Values estimated by a neural network for possibly hypothetical materials (not calculations)

Calculations on amorphous SiTaWOx (Si:Ta:W = 54:26:20) with ML-r2SCAN meta-GGA (remark: a learned potential made the glass) yield a low-frequency dielectric constant of 7.33.

Calculations on amorphous Si73B27 oxynitride with 61% N with ML-r2SCAN meta-GGA (remark: a learned potential made the glass) yield a low-frequency dielectric constant of 6.08.

Calculations on amorphous Nb-Y-Al-O-N (cation ratio Nb:Y:Al = 70:20:10, N/(N+O) = 0.5) with ML-r2SCAN meta-GGA (remark: a learned potential made the glass) yield a low-frequency dielectric constant of 27.2.

Calculations on amorphous indium scandium oxide (In0.7Sc0.3O1.5) with ML-r2SCAN meta-GGA (remark: a learned potential made the glass) yield a low-frequency dielectric constant of 17.3.